Surrogate-model predictions

Task: estimate the ML-r2SCAN+rVV10 result for the Fm-3m LaH2(111)/Pnma NiGe(011) interface.
Answer: work of separation 2 J/m2

Q: What does ML-r2SCAN+rVV10 give for the I4/mcm CuAl2(110)/R3m Sb2TeSe2(0001) interface (remark: this method failed a lab check: work of separation)?
A: The work of separation is 0.6 J/m2.